Neural-network predictions for real and hypothetical materials:

At the ML-r2SCAN+rVV10 level, CuSn2AsSe2 in I-4m2, tetragonal (temperature: 300) shows an isotopically pure average lattice thermal conductivity at 300 K (r2SCAN, BTE) of 5.9 W/m·K.